Estimates, from a fitted model

Columns: ML-estimated energy of formation [eV/atom]; ML-estimated atomic volume [Å³]; ML-estimated linear thermal expansion coefficient [10⁻⁶ K⁻¹]; ML-estimated Youngs modulus [gigapascals]
Cl6KLaRb2, -2.43 35.3 29.4 19.7
NiGeO3, -1.72 9.82 9.0 249
Tb2PrFe3O9, -2.84 11.73 9.6 211
LuCu6, -0.17 13.95 14.9 130
Eu2Zn3F10, -3.28 13.79 12.6 76
Be2CdF6, -3.18 12.03 12.2 67
Cs2Pt3I8, -0.69 38.5 31.9 16.9
NaBBr4, -1.06 29.7 36.4 11.6
Ge0.8Sn0.2, 0.02 24.6 6.2 95
Rb4CdF6 (space group R-3c), -2.79 20.3 26.2 35.8
Pr2GeS5, -1.69 22.8 11.7 77
Na9AlInAs5, -0.60 24.9 25.5 38.3
Er4S3Cl6, -2.49 26.8 16.0 41.1
SmTmO3 (space group Pnma, No. 62), -3.87 14.07 9.0 192
Ca3Sn4, -0.60 29.0 18.1 54
Zn2HfF8, -3.25 12.55 10.0 85